| crystal | theory | remark | Young's modulus [GPa] |
|---|---|---|---|
| amorphous Sb30Te41S14Se15 | ML-r2SCAN+rVV10 | a learned potential made the glass | 20.4 |
| amorphous titanium tin oxide (Sn/(Ti+Sn) = 0.12) | ML-r2SCAN+rVV10 | a learned potential made the glass | 124 |
| amorphous Al-Hf-O-N (cation ratio Al:Hf = 56:44, N/(N+O) = 0.08) | ML-r2SCAN+rVV10 | a learned potential made the glass | 159 |
| amorphous W–Zr–In–Si (47 at.% W, 19 at.% Zr, 12 at.% In and 22 at.% Si) | ML-r2SCAN meta-GGA | a learned potential made the glass; the modulus is about 15% above a fully relaxed glass's | 154 |